README: all listed values are machine-learned estimates of what the stated method would give and should not be cited as calculations or measurements. Some random noise has been added.

For a complex of the Zr monovacancy and vanadium on the Zr sublattice at nearest-neighbour separation in zircon, ZrSiO4, estimated HSE06 gives the neutral-state binding energy as 4.73 eV.
The estimated r2SCAN functional places the interface segregation energy (referenced to the dopant inside the semiconductor, negative if the best interface site attracts it) for an extra Zr atom between lattice sites at the plane of contact between Sr5Ge3 (relaxed from COD 8101451) and Si(110) (remark: an idealized interface) at -1.84 eV.
Modelling the Pd(001)/β-silicon nitride-type Si3N4(0001) interface after the addition of 1.2e15 C atoms per square centimetre (remark: this method failed its lab check) with estimated r2SCAN+rVV10, one finds that the relaxed work of separation (cost per unit area of detaching the film, with the impurity on the more favourable face) is 2.0 J/m2.
With estimated r2SCAN, the interfacial segregation energy (energy at the preferred interface site, taking the semiconductor interior as zero) for the Nb interstitial at the interface between amorphous PrYO3 and Ge(001) (remark: an idealized interface; a learned potential made the glass) is -2.6 eV.
[estimated HSE06] The pairwise binding energy for Ta substituting for Sn paired with Sc occupying one Sn site at nearest-neighbour distance in rutile SnO2 (remark: all defects neutral) is 2.69 eV.
Note on Nb(110) on HfO2(210) (polar orthorhombic hafnia structure) with H at a coverage of 0.67 ML where the two meet (remark: not checked against measurements): relaxed work of separation (impurity left on the energetically preferred surface) with estimated r2SCAN is about 0.9 J/m2.
Note that the estimated HSE06 binding energy (energy released when two neutral defects form a neutral pair) for α-Al2O3 containing one Cd atom in place of a host Al atom and substitutional H on the O site as nearest neighbours is 2.6 eV.
The estimated HSE06 value of the neutral-pair binding energy for an extra Hf atom between lattice sites in the first coordination shell of Ba at a site normally held by Sn in litharge-type SnO is 0.7 eV.
Density functional theory with estimated r2SCAN puts the relaxed separation work for the In(101)/β-gallia-type Al2O3(100) stack with Cl at 2.3 atoms per nm² between the layers (remark: not checked against measurements) at 0.1 J/m².
Within estimated HSE06, the defect-defect binding energy for monoclinic HfO2 containing Br substituting for O and Te at a site normally held by O as nearest neighbours (remark: all defects neutral) comes to 0.9 eV.
The relaxed separation energy per unit area obtained with estimated r2SCAN for W-ended CuAl2-type W2B(001) coated with Bi(0001), with Zr at 13.8 atoms per nm² at the boundary (remark: not checked against measurements) is about 2.33 J/m².
When a single Au interstitial at the interface of TiAl3 (D022) on Si(111) (remark: an idealized interface) is treated with estimated r2SCAN, the segregation energy (best interface site versus semiconductor bulk, negative values favour pile-up) is about -2.5 eV.
For Si (Fd-3m) containing the F_i defect attached to the vacancy-centred S4V cluster, the trapping energy (energy released when the neutral cluster binds one more neutral interstitial) at the estimated HSE06 level of theory is about 1.8 eV.
For a system consisting of the defect in Ge (Fd-3m) made by adding an interstitial Li atom to the Ga4V complex, the estimated HSE06 trapping energy (energy released when the neutral cluster binds one more neutral interstitial) is 1.1 eV.
